# Output of a DFT surrogate for possibly hypothetical materials (not calculations)

1. Au(111) grown on Pd3B(010): ML-r2SCAN+rVV10 (remark: this method failed a lab check) work of separation W_sep 2.7 J/m^2
2. Ti4Bi2O11 in C2/c: ML-r2SCAN+U electron effective mass 1.7 m_e